Estimated by a model fitted to DFT

With estimated r2SCAN+rVV10, we obtain for a Fm3̄m HoS (100)/P3̄1c Ti₃O (101̄0) stack a work of separation of 2.12 J/m².

With estimated r2SCAN+rVV10, we obtain for a F4̄3m InSb (100)/R3̄m NaScO₂ (101̄4) stack a work of separation of 0.63 J/m².

Calculations on an I4/mmm In (110)/Pm3̄m HoRh (100) stack with estimated r2SCAN+rVV10 yield a work of separation of 3.34 J/m².

With estimated r2SCAN+rVV10, we obtain for Immm Nb3B4(001) on P-31m Ta2N(10-10) a work of separation of 4.14 J/m².

With estimated r2SCAN+rVV10, we obtain for a P6₃/mmc MnBi (101̄0)/I4̄2d AgGaTe₂ (110) stack (remark: this method failed a lab check: work of separation) a work of separation of 1.01 J/m².

With estimated r2SCAN+rVV10, we obtain for a Pnma TiSi (001)/P4̄2₁m AgYTe₂ (100) stack (remark: this method failed a lab check: work of separation) a work of separation of 0.9 J/m².

Calculations on Fm-3m ScS(100) on Pnma Sr3SiO(010) with estimated r2SCAN+rVV10 (remark: this method failed a lab check: work of separation) yield a work of separation of 0.87 J/m².

With estimated r2SCAN+rVV10, we obtain for a Fd3̄m LaRh₂ (110)/C2/c SrAl₄O₇ (001) stack (remark: this method failed a lab check: work of separation) a work of separation of 1.78 J/m².

With estimated r2SCAN+rVV10, we obtain for a P6₃/mmc Co (0001)/Fm3̄m Li₂Te (110) stack (remark: this method failed a lab check: work of separation) a work of separation of 1.09 J/m².

With estimated r2SCAN+rVV10, we obtain for a Pnma YF₃ (010)/I4/mmm Ca₄As₂O (001) stack a work of separation of 0.45 J/m².

Calculations on a P6₃/mmc Ti₂AlC (0001)/Fm3̄m Ar (111) stack with estimated r2SCAN+rVV10 (remark: this method failed a lab check: work of separation) yield a work of separation of 0.17 J/m².

With estimated r2SCAN+rVV10, we obtain for an I4₁md NbAs (001)/Fm3̄m PbF₂ (111) stack (remark: this method failed a lab check: work of separation) a work of separation of 1.27 J/m².

Calculations on Ga (010) deposited on YAlO₃ (001) with estimated r2SCAN+rVV10 (remark: this method failed a lab check: a work of adhesion's change between two substrates) yield a work of separation of 1.03 J/m².

Calculations on P-6m2 TaN(11-20) on R-3 ZnGeO3(0001) with estimated r2SCAN+rVV10 (remark: this method failed a lab check: work of separation) yield a work of separation of 2.08 J/m².

With estimated r2SCAN+rVV10, we obtain for a Pm3̄m AuZn (100)/P6₃/mmc LiO (101̄0) stack (remark: this method failed a lab check: work of separation) a work of separation of 3.03 J/m².

With estimated r2SCAN+rVV10, we obtain for an I4₁md TaAs (101)/P4₁2₁2 Ti₅Si₄ (100) stack a work of separation of 3.47 J/m².

Calculations on a P4₂/mnm IrO₂ (110)/P6̄m2 LiPd (101̄1) stack with estimated r2SCAN+rVV10 yield a work of separation of 2.61 J/m².

With estimated r2SCAN+rVV10, we obtain for Fddd Ag2SO4(001) on P21/c SrBiO3(011) a work of separation of 1.12 J/m².

Calculations on P63/mmc Dy(0001) on Fm-3m PtSn2(110) with estimated r2SCAN+rVV10 yield a work of separation of 2.62 J/m².

Calculations on a Fm3̄m ScSe (100)/P4/nmm NdSF (001) stack with estimated r2SCAN+rVV10 (remark: this method failed a lab check: work of separation) yield a work of separation of 1.49 J/m².

With estimated r2SCAN+rVV10, we obtain for Na(110) on LiYF4(112) (scheelite structure) (remark: this method failed a lab check: a work of adhesion's change between two substrates) a work of separation of 0.4 J/m².

With estimated r2SCAN+rVV10, we obtain for a Cmcm TaB (001)/I4̄2d CuGaTe₂ (103) stack (remark: this method failed a lab check: work of separation) a work of separation of 2.24 J/m².

Calculations on I4/mmm Bi2O2Se(101) on P21/m PbTi3O7(101) with estimated r2SCAN+rVV10 yield a work of separation of 0.66 J/m².

Calculations on Ni (001) deposited on PtSi (011) with estimated r2SCAN+rVV10 (remark: this method has passed no lab check, and failed one on pairs that react) yield a work of separation of 3.66 J/m².

With estimated r2SCAN+rVV10, we obtain for a P4₂/mnm MoO₂ (101)/Fdd2 PdF₄ (100) stack (remark: this method failed a lab check: work of separation) a work of separation of 3.52 J/m².

With estimated r2SCAN+rVV10, we obtain for a Pm3̄m UO₃ (110)/I4̄2d MgSiAs₂ (101) stack a work of separation of 1.08 J/m².

With estimated r2SCAN+rVV10, we obtain for F-43m NbFeSb(110) on P63/mmc WSe2(0001) a work of separation of 0.64 J/m².

With estimated r2SCAN+rVV10, we obtain for P-3m1 BaMg2P2(0001) on R-3m RbDyO2(10-14) a work of separation of 0.96 J/m².

With estimated r2SCAN+rVV10, we obtain for a P2₁2₁2 Pd₇Se₄ (100)/P6₃/mmc Re (101̄1) stack a work of separation of 4.01 J/m².

Calculations on Al (001) deposited on Al-terminated Nb₂AlC (0001) with estimated r2SCAN+rVV10 (remark: this method has passed no lab check, and failed one on pairs that react) yield a work of separation of 2.55 J/m².

With estimated r2SCAN+rVV10, we obtain for a Pm3̄m Ni₃Ge (100)/P2/c ScNbO₄ (110) stack (remark: this method failed a lab check: work of separation) a work of separation of 1.58 J/m².

Calculations on a P6/mmm CoSn (0001)/P4₂/mnm TiO₂ (101) stack with estimated r2SCAN+rVV10 (remark: this method failed a lab check: work of separation) yield a work of separation of 1.53 J/m².